Machine-learning estimates, not calculations

| formula | symmetry | case | theory | remark | result |
|---|---|---|---|---|---|
| hexagonal La2O3 | P-3m1 | Na_La substitutional defect and C at a site normally held by La on neighbouring sites | estimated HSE06 | shallow levels aren't counted | distance of the -3/-5 level below the conduction band 1.03 eV |
| hafnon, HfSiO4 | - | complex of substitutional Nb on the Hf sublattice and a Na interstitial | surrogate HSE06 | shallow levels aren't counted | -2/-3 level below the conduction band minimum 0.05 eV |